Surrogate-model predictions (not calculations):

ML-DFT-HSE06 run on amorphous Te51Sc33Al8Y8 oxide (remark: a learned potential made the glass) finished: estimated gap with tail states = 3.91 eV